Q: What does ML-r2SCAN meta-GGA give for Sc3Ge2O7 (I4/mmm, #139)?
A: The reflectivity below the band gap is 0.186.

Q: What does ML-r2SCAN meta-GGA give for KTi2SeS2 (P6_3/mmc, #194)?
A: The solar absorptivity of the opaque material is 66.4 %.

Task: estimate the ML-r2SCAN meta-GGA result for Ba6Ca2In7Ag4 (Fmm2).
Answer: maximum plasma frequency 2.63 eV

Task: estimate the ML-r2SCAN meta-GGA result for Nb4CoNi3 (Pmm2, #25).
Answer: C44 72.5 GPa

Q: What does ML-r2SCAN meta-GGA give for the (111) surface of Cr3RhC (Pm-3m, #221)?
A: The direction-averaged surface stress (tensile positive) is 1.03 N/m.

Q: What does ML-r2SCAN meta-GGA give for Mg2Ta4Nb4Zn3Cu (R-3m, #166)?
A: The bare intraband plasma frequency ħω_p is 3.01 eV.

Q: What does ML-r²SCAN+rVV10 shifted to the HSE06 gap give for Mn13H11Cl2NO2S (P-1, #2)?
A: The reciprocal dispersive power is 10.7.

Q: What does ML-r2SCAN meta-GGA give for TaRe (Pm-3m, #221)?
A: The relative change in magnetic moment per unit volumetric strain, (dM/M)/(dV/V) is 6.47.

Q: What does ML-r²SCAN+U shifted to the HSE06 gap give for La4Cu2ZnMoO12 (C2/m, #12)?
A: The n(589 nm) is 2.28.

Task: estimate the ML-r2SCAN meta-GGA result for La9Ta3Sb4W2O33 (P21).
Answer: highest piezoelectric d constant for shear deformation 14.3 pC/N

Task: estimate the ML-r²SCAN+U result for In2MnO4(AsO4) (I-4m2, #119) (at 300 K).
Answer: lattice thermal diffusivity 2.00 mm²/s

Q: What does ML-r²SCAN+rVV10 give for magnesium silicon nitride (100) (β-NaFeO2 type) covered by cobalt (0001) (remark: this method failed a lab check)?
A: The wetting angle is 95 °.

Q: What does ML-r2SCAN meta-GGA give for NaSn2(AsO4)3 (C2/c, #15)?
A: The energy offset of the second conduction band from the first is 1.65 eV.

Q: What does ML-r²SCAN and HSE06 give for BiTaS4 (I4_1/amd, #141)?
A: The birefringence δ is 0.255.

Q: What does ML-r2SCAN meta-GGA give for La2Y3N4 (C2/m)?
A: The Q_LSP (−ε′/ε″) at 633 nm is 0.03.

Task: estimate the ML-r²SCAN shifted to the HSE06 gap result for Ni2GaSbO6 (R3).
Answer: reciprocal dispersive power 29.9

Q: What does ML-r2SCAN meta-GGA give for Hf2Rh3PdAl2 (P-4m2, #115)?
A: The reflectance trough wavelength is 504 nm.

Q: What does ML-r2SCAN meta-GGA give for Cs3K2CeF9 (P-3m1, #164)?
A: The electron DOS effective mass is 45 m0.

Q: What does ML-r2SCAN meta-GGA give for Ag4SnSe2 (P1, #1)?
A: The ρ_calc is 7.43 g/cm³.

Q: What does ML-r2SCAN meta-GGA give for ThAlSiGePd (Pm-3m, #221)?
A: The Q_LSP (−ε′/ε″) at 633 nm is 0.08.

Task: estimate the ML-r²SCAN+U result for SmTaO3 (R-3m).
Answer: minimum lattice thermal conductivity κ_min 1.11 W/(m·K)

Q: What does ML-r2SCAN meta-GGA give for Pr4O(NO3)(OH)9 (P2_1, #4)?
A: The hole effective mass along the c axis is 5.9 m0.

Task: estimate the ML-r²SCAN + spin-orbit coupling result for K3HfAs2Se2F13 (Pc, #7).
Answer: spin splitting ΔEVB 0.55 meV

Q: What does ML-HSE06 hybrid DFT give for Na2Zn2HfSeS4 (C222, #21)?
A: The predicted fundamental gap including spin–orbit effects is 2.03 eV.

Q: What does ML-r2SCAN meta-GGA give for Ba4Nb2WO12 (R3m, #160)?
A: The ΘD from the first moment of the phonon DOS is 595 K.

Task: estimate the ML-r2SCAN meta-GGA result for Y6Cu23Sn (Fm-3m, #225).
Answer: reflectance (λ = 633 nm) 61.2 %

Q: What does ML-r²SCAN+rVV10 give for Li5SbS3I2 (Pnnm)?
A: The average sound speed v_avg is 2.20 km/s.

Task: estimate the ML-r2SCAN meta-GGA result for Cr2TiO8 (Pmn2_1, #31).
Answer: optical polarizability 20.6 Å³ per formula unit

Q: What does ML-r2SCAN meta-GGA give for LaPd2Al4Ge (P4/nmm, #129)?
A: The lowest-energy plasmon is 14.8 eV.

Q: What does ML-r2SCAN meta-GGA give for HfZr3Co8 (R3m)?
A: The interband ε2 at 1.25 eV is 42.9.

Q: What does ML-r2SCAN meta-GGA give for Ti3Mg2Pd (Cmmm, #65)?
A: The DOS(EF) is 0.509 per eV per atom.

Q: What does ML-r2SCAN meta-GGA give for K3LiPu2S6 (C2/m, #12)?
A: The energy separation between the two highest valence bands is 0.059 eV.